Machine-learning estimates, not calculations

At the estimated HSE06 level, the In_Si-Si_i complex in beta-Si3N4 shows a binding energy (positive if they attract) (between neutral defects) of 3.9 eV.
At the estimated HSE06 level, In substituting for Hf paired with one Te atom in place of a host O atom at nearest-neighbour distance in baddeleyite-type HfO2 shows a charge-neutral pair binding energy of 2.18 eV.
At the ML-predicted HSE06 level, an extra Cl atom between lattice sites paired with a single Mn interstitial at nearest-neighbour distance in 4H-SiC (P63mc) shows a binding energy (positive if they attract) (Cl_i(-1) + Mn_i(+1) → Cl_i–Mn_i(0)) of 1.5 eV.
According to estimated HSE06, the 1NN complex of the La-on-Zr substitution with the Ga_Hf substitutional defect in HfZrO4 (Pc) (an ordered alloy) has a binding energy of the pair in charge state -4 of -0.14 eV.
At the ML-r2SCAN level, migration of interstitial Sn in Al2O3 (R-3c) (corundum, charge +2) shows a migration barrier of 2.51 eV.
At the ML-HSE06 level, interstitial Cr next to interstitial Sn in rutile SnO2 shows a charge-conserving binding energy for Cr_i(0) + Sn_i(+2) + e⁻ → Cr_i–Sn_i(+1) of 1.36 eV.
At the ML-HSE06 level, the Te_Sb-Cr_i complex in zinc-blende GaSb shows a fixed-charge binding energy for Te_Sb(+1) + Cr_i(0) → Te_Sb–Cr_i(+1) of 0.23 eV.
At the ML-HSE06 level, a complex of Y in place of one Ga atom and a Li_i interstitial in zinc-blende GaP (F-43m) shows a complex binding energy, Y_Ga(0) + Li_i(+1) → Y_Ga–Li_i(+1) of 0.13 eV.
At the ML-predicted HSE06 level, the Mo_Zn-Y_Zn complex in zincite (ZnO) shows a binding energy for all-neutral constituents of -0.08 eV.
According to surrogate HSE06, substitutional As on the O site directly beside the La-on-Ga substitution in β-Ga2O3 (remark: shallow levels aren't counted) has a distance of the 0/-1 level below the conduction band of 1.36 eV.
According to estimated HSE06, the Bi_Ge-Li_i pair in diamond-cubic Ge (remark: shallow levels aren't counted) has a +2/0 thermodynamic level (from VBM) of 0.58 eV.
At the ML-predicted r2SCAN level, Ta_Be + V_Be complex with charge +1 in BeO (P63mc) (wurtzite) shows a migration barrier of 2.55 eV.
According to surrogate r2SCAN, the Ba_Zr-V_Zr pair [-6] in monoclinic ZrO2 has a migration barrier of 2.96 eV.
At the ML-estimated HSE06 level, the Mn_Al-Si_Al pair in wurtzite AlN shows a binding energy for E_F pinned at the conduction band's bottom of 0.55 eV.
At the estimated HSE06 level, As on Ce's site next to interstitial H in ceria (CeO2) (Fm-3m) (remark: shallow levels aren't counted) shows a thermodynamic 0/-2 level above the valence band of 3.02 eV.
According to ML-estimated HSE06, a Br_S substitution paired with a H interstitial in bulk 2H-MoS2 has a binding energy with pair and constituents neutral of 0.95 eV.